# ML estimates for possibly hypothetical materials

[ML-r2SCAN] TaNi4Ga (C2/m): plasma frequency = 3.83 eV
[ML-r2SCAN] Mo3 V4 W1 (Pmmm, #47): plasma frequency = 7.33 eV
[ML-r2SCAN] La4 Pd1 Y2 (P2/m, #10): plasma frequency = 2.32 eV
[ML-r2SCAN] Ba10Ca5Fe3Au3 (Cm): plasma frequency = 1.17 eV
[ML-r2SCAN] Fe1 N2 (Cm, #8): plasma frequency = 1.90 eV
[ML-r2SCAN] C3 Nb1 Sc2 (Immm, #71): plasma frequency = 4.68 eV
[ML-r2SCAN] Fe1 Mo2 Pt8 (C2/m, #12): plasma frequency = 2.91 eV
[ML-r2SCAN] Al8 Ir2 Ti1 (Immm, #71): plasma frequency = 3.09 eV
[ML-r2SCAN] BaPd6In6 (Immm): plasma frequency = 3.94 eV
[ML-r²SCAN+rVV10] Y6InGe2Se3 (C2/m): plasma frequency = 2.49 eV
[ML-r2SCAN] Co8 Sc3 Tc1 (P4/mmm, #123): plasma frequency = 2.95 eV
[ML-r2SCAN] C2 Mg1 Pd5 Y2 (P4/mbm, #127): plasma frequency = 3.24 eV
[ML-r2SCAN] BaMn2InZn (P4/nmm): plasma frequency = 2.38 eV
[ML-r2SCAN] C1 N4 Ta5 (P6̄m2, #187): plasma frequency = 3.52 eV
[ML-r2SCAN] SrRh2InSb (P21/m): plasma frequency = 3.60 eV
[ML-r2SCAN] MnCuP2 (Pmc21): plasma frequency = 2.58 eV
[ML-r2SCAN] Au1 Cu2 La4 (I4₁/amd, #141): plasma frequency = 2.26 eV
[ML-r2SCAN] Nb1 Pa1 Pu2 Si7 (I4/m, #87): plasma frequency = 1.68 eV
[ML-r2SCAN] Hf1 Ru5 Sc4 (P4/mmm, #123): plasma frequency = 6.48 eV
[ML-r2SCAN] F8 K1 Po2 (C2/m, #12): plasma frequency = 1.78 eV
[ML-r2SCAN] Ru5 Ta1 Ti6 (P2/m, #10): plasma frequency = 3.97 eV
[ML-r²SCAN+U] Cu1 Ni1 O12 Rh2 W4 (P2₁/c, #14): plasma frequency = 1.14 eV
[ML-r2SCAN] Au12 Ba2 Ga7 (P3̄, #147): plasma frequency = 3.90 eV
[ML-r2SCAN] Ba1 Ca3 Fe3 Ni9 P10 (I4/mmm, #139): plasma frequency = 2.56 eV